Surrogate-model predictions

| Crystal | Functional | Remark | Result |
|---|---|---|---|
| Pn-3m Cu2O(110) on Pnma LaLuO3(001) | surrogate r2SCAN+rVV10 | - | ideal work of separation (W_sep) 1.62 J/m² |
| W (110) [Pm3̄n] deposited on Ni₂Si (100) [Pnma] | surrogate r2SCAN+rVV10 | - | ideal work of separation (W_sep) 4.96 J/m² |
| RbSmSe₂ (101̄4) [R3̄m] deposited on CuInTe₂ (110) [I4̄2d] | surrogate r2SCAN+rVV10 | - | ideal work of separation (W_sep) 0.43 J/m² |
| Pm-3m BaNbO3(100) on C2/m Ni3Sn4(001) | surrogate r2SCAN+rVV10 | - | ideal work of separation (W_sep) 1.58 J/m² |
| P63/mmc Ru(10-11) on Ibam SiS2(010) | surrogate r2SCAN+rVV10 | this method failed a lab check: work of separation | ideal work of separation (W_sep) 2.26 J/m² |
| YGe (111) [Cmcm] deposited on NbIr₃ (100) [Pm3̄m] | surrogate r2SCAN+rVV10 | - | ideal work of separation (W_sep) 4.21 J/m² |
| Pmmn RuB2(001) on I4/mcm Hf2Si(001) | surrogate r2SCAN+rVV10 | - | ideal work of separation (W_sep) 4.72 J/m² |
| CuTe (001) [Pmmn] deposited on VB₂ (101̄2) [P6/mmm] | surrogate r2SCAN+rVV10 | - | ideal work of separation (W_sep) 1.47 J/m² |
| Co (0001) deposited on V₂O₅ (001) | surrogate r2SCAN+rVV10 | this method failed a lab check: a work of adhesion's change between two substrates | separation work 1.35 J/m² |
| Ti₃AlN (110) [Pm3̄m] deposited on GaAs (110) [F4̄3m] | surrogate r2SCAN+rVV10 | this method failed a lab check: work of separation | ideal work of separation (W_sep) 3.33 J/m² |
| CoAl (110) deposited on TiO2-ended BaTiO₃ (001) | surrogate r2SCAN+rVV10 | this method failed a lab check: a work of adhesion's change between two substrates | separation work 1.84 J/m² |
| Pt₂Ge (101̄1) [P6̄2m] deposited on W (110) [Pm3̄n] | surrogate r2SCAN+rVV10 | - | ideal work of separation (W_sep) 4.66 J/m² |
| Ti₅Si₄ (100) [P4₁2₁2] deposited on Mg (0001) [P6₃/mmc] | surrogate r2SCAN+rVV10 | - | ideal work of separation (W_sep) 1.88 J/m² |
| Ag (111) [Fm3̄m] deposited on TiAl (110) [P4/mmm] | surrogate r2SCAN+rVV10 | - | ideal work of separation (W_sep) 2.41 J/m² |
| Ag₂O₃ (010) [Fdd2] deposited on BP (110) [F4̄3m] | surrogate r2SCAN+rVV10 | - | ideal work of separation (W_sep) 4.79 J/m² |
| I4/mcm CuAl2(110) on Cmcm ScSi(111) | surrogate r2SCAN+rVV10 | - | ideal work of separation (W_sep) 2.03 J/m² |
| Co₂MnSi (110) [Fm3̄m] deposited on AlGaAs₂ (001) [P4̄m2] [zincblende (100)] | surrogate r2SCAN+rVV10 | this method failed a lab check: work of separation | ideal work of separation (W_sep) 1.7 J/m² |
| Be (0001) [P6₃/mmc] deposited on ZrMo₂ (111) [Fd3̄m] | surrogate r2SCAN+rVV10 | - | ideal work of separation (W_sep) 4.23 J/m² |
| MoN (101̄0) [P6₃mc] deposited on BaMg₂Sb₂ (0001) [P3̄m1] | surrogate r2SCAN+rVV10 | this method failed a lab check: work of separation | ideal work of separation (W_sep) 1.29 J/m² |
| P4/mmm TiAlN2(001) [rock salt (100)] on P6/mmm VB2(10-12) | surrogate r2SCAN+rVV10 | - | ideal work of separation (W_sep) 4.16 J/m² |
| Ti₃AlC (100) [Pm3̄m] deposited on CaS (100) [Fm3̄m] | surrogate r2SCAN+rVV10 | this method failed a lab check: work of separation | ideal work of separation (W_sep) 1.41 J/m² |
| RuAl (100) [Pm3̄m] deposited on In (110) [I4/mmm] | surrogate r2SCAN+rVV10 | - | ideal work of separation (W_sep) 4.19 J/m² |
| Pd (001) deposited on MoO₂ (010) | surrogate r2SCAN+rVV10 | this method has passed no lab check, and failed one on pairs that react | separation work 1.55 J/m² |
| Pd (100) [Fm3̄m] deposited on Ti₂InN (101̄0) [P6₃/mmc] | surrogate r2SCAN+rVV10 | - | ideal work of separation (W_sep) 3.09 J/m² |
| GeTe (112̄0) [R3m] deposited on KTbS₂ (101̄4) [R3̄m] | surrogate r2SCAN+rVV10 | - | ideal work of separation (W_sep) 0.43 J/m² |
| CuGaSe₂ (101) [I4̄2d] deposited on CuInSe₂ (101) [I4̄2d] | surrogate r2SCAN+rVV10 | - | ideal work of separation (W_sep) 0.83 J/m² |
| Fm-3m Au(111) on Fddd RuGa2(010) | surrogate r2SCAN+rVV10 | this method failed a lab check: work of separation | ideal work of separation (W_sep) 2.69 J/m² |
| Ti₂O (011̄1) [P3̄m1] deposited on RuAs₂ (010) [Pnnm] | surrogate r2SCAN+rVV10 | this method failed a lab check: work of separation | ideal work of separation (W_sep) 2.93 J/m² |
| ScVO₄ (101) [I4₁/amd] deposited on ErAuSn (110) [F4̄3m] | surrogate r2SCAN+rVV10 | - | ideal work of separation (W_sep) 1.64 J/m² |
| Yb (111) [Fm3̄m] deposited on CuAu₃ (111) [Pm3̄m] | surrogate r2SCAN+rVV10 | - | ideal work of separation (W_sep) 2.83 J/m² |
| KLaTe₂ (0001) [R3̄m] deposited on SrZn₂P₂ (0001) [P3̄m1] | surrogate r2SCAN+rVV10 | - | ideal work of separation (W_sep) 0.25 J/m² |
| InGaN₂ (100) [Pmc2₁] [wurtzite (11-20)] deposited on PbS (110) [Fm3̄m] | surrogate r2SCAN+rVV10 | - | ideal work of separation (W_sep) 0.92 J/m² |